Surrogate-model predictions

Q: What does ML-estimated HSE give for a nearest-neighbor Mn_i–Sn_Hf pair in monoclinic hafnium oxide?
A: The E_bind (Sn_Hf (q = 0) + Mn_i (q = 0) -> (Sn_Hf–Mn_i) (q = 0), positive if bound) is 0.28 eV.

Task: estimate the surrogate HSE result for a nearest-neighbor Co_i–C_i pair in β-gallium oxide (remark: shallow levels aren't counted).
Answer: (2+/3+) charge transition level below the CBM 2.05 eV

Q: What does ML-estimated HSE give for C on O's site next to Cu on Zn's site in wurtzite ZnO [P63mc]?
A: The E_bind (C_O (q = +1) + Cu_Zn (q = 0) -> (C_O–Cu_Zn) (q = +1), positive if bound) is 1.18 eV.

Q: What does estimated HSE give for a nearest-neighbor N_i–In_C pair in 4H-silicon carbide [P63mc]?
A: The E_bind (In_C (q = -1) + N_i (q = 0) -> (In_C–N_i) (q = -1), positive if bound) is 0.23 eV.

Q: What does ML-estimated HSE give for a nearest-neighbor Vac_Al–W_Al pair in theta-alumina [C2/m]?
A: The E_bind (neutral defects, positive if bound) is 7.62 eV.

Q: What does ML-predicted HSE give for a nearest-neighbor Re_Ga–Na_Ga pair in gallium nitride?
A: The E_bind (neutral defects, positive if bound) is 4.6 eV.

Q: What does surrogate r²SCAN give for interstitial germanium diffusion in zirconia [P21/c] (monoclinic, doubly positive)?
A: The migration barrier is 2.84 eV.

Q: What does ML-estimated HSE give for Be on Al's site next to C on Al's site in wurtzite AlN [P63mc] (remark: shallow levels aren't counted)?
A: The (2-/0) charge transition level above the VBM is 4.52 eV.

Task: estimate the ML-estimated HSE result for I on As's site next to S on As's site in zinc-blende GaAs [F-43m] (remark: shallow levels aren't counted).
Answer: (+/3+) charge transition level above the VBM 0.94 eV

Q: What does ML-predicted HSE give for B on In's site next to interstitial N in bixbyite In2O3 [Ia-3] (remark: shallow levels aren't counted)?
A: The acceptor ionization energy (-/0) is 2.43 eV.

Task: estimate the ML-estimated HSE result for F on P's site next to interstitial vanadium (V, which isn't a vacancy) in zinc-blende GaP [F-43m].
Answer: E_bind (F_P (q = +1) + vanadium_i (q = +1) -> (F_P–vanadium_i) (q = +2), positive if bound) 0.53 eV

Task: estimate the surrogate HSE result for a nearest-neighbor Cr_i–Cl_Si pair in silicon (remark: shallow levels aren't counted).
Answer: (0/+) charge transition level above the VBM 1 eV

Q: What does ML-HSE give for a nearest-neighbor Ca_Ge–Al_Ge pair in alpha-quartz germanium dioxide [P3121] (remark: shallow levels aren't counted)?
A: The (3-/2-) charge transition level above the VBM is 4.05 eV.